- Mn4Pd3Pt (space group I4/mmm): ML-DFT (r2SCAN) density 10.4 g/cc